Estimates from a network trained on simulations for possibly hypothetical materials (not first-principles results):

ML-r²SCAN+rVV10 with HSE06 band edges run on NaCl(001)–Pb(111) interface finished: Schottky barrier Φ_n = 2.8 eV
ML-r²SCAN+rVV10 with HSE06 band edges run on LaScO3(001)–Cu3Au(111) interface finished: Schottky barrier Φ_n = 2.7 eV
ML-r²SCAN+rVV10 with HSE06 band edges run on Al(001) on LaAlO3(10−14) (rhombohedral perovskite structure) finished: Schottky barrier Φ_n = 1.0 eV
ML-r²SCAN+rVV10 with HSE06 band edges run on Al-terminated LiAlO2(101)–Pd(001) interface finished: Schottky barrier Φ_n = 3.7 eV
ML-r²SCAN+rVV10 with HSE06 band edges run on Bi(0001) on Ta2O5(110) (B-type pentoxide structure) finished: Schottky barrier Φ_n = 2.1 eV
ML-r²SCAN+rVV10 with HSE06 band edges run on Ca-terminated CaSnO3(010)–In(101) interface finished: Schottky barrier Φ_n = 0.4 eV
ML-r²SCAN+rVV10 with HSE06 band edges run on LaScO3(100)–W(110) interface finished: Schottky barrier Φ_n = 1.7 eV
ML-r²SCAN+rVV10 with HSE06 band edges run on Mo(110) on YAlO3(010) (orthorhombic perovskite structure) finished: Schottky barrier Φ_n = 3.5 eV
ML-r²SCAN+rVV10 with HSE06 band edges run on ZnTiO3(0001)–Pd(111) interface finished: Schottky barrier Φ_n = 2.6 eV
ML-r²SCAN+rVV10 with HSE06 band edges run on Al2SiO5(101)–NiAl(110) interface finished: Schottky barrier Φ_n = 2.7 eV
ML-r²SCAN+rVV10 with HSE06 band edges run on CaWO4(001)–Al(111) interface finished: Schottky barrier Φ_n = 0.8 eV
ML-r²SCAN+rVV10 with HSE06 band edges run on Fe(110) on Y2Si2O7(110) (thortveitite structure) finished: Schottky barrier Φ_n = 2.2 eV